# Machine-learning estimates for real and hypothetical materials (not first-principles results)

Formula; Method; Remark; Elastic modulus [GPa]
amorphous Ge30Se49Te21; ML-r²SCAN+rVV10; a learned potential made the glass; 16.8
glassy La2O3–ZrO2 (40.8 mol% La2O3, 59.2 mol% ZrO2); ML-r²SCAN+rVV10; a learned potential made the glass; 98
glassy Ge17Si22Se61 (at.%); ML-r²SCAN+rVV10; a learned potential made the glass; 17.3
amorphous Al42Ca29Si16Ge13 oxide; ML-r²SCAN+rVV10; a learned potential made the glass; 88
glassy SiLaOxNy (Si:La = 69:31, O:N = 58:42); ML-r²SCAN+rVV10; a learned potential made the glass; 109
glassy Ta2O5–PbO (57.5 mol% Ta2O5, 42.5 mol% PbO); ML-r²SCAN+rVV10; a learned potential made the glass; 64
glassy GeO2–SiO2–Bi2O3 (79.1 mol% GeO2, 13.9 mol% SiO2, 7 mol% Bi2O3); ML-r²SCAN+rVV10; a learned potential made the glass; 44.2
amorphous Zr51Hf37Si12 oxide; ML-r²SCAN+rVV10; a learned potential made the glass; 133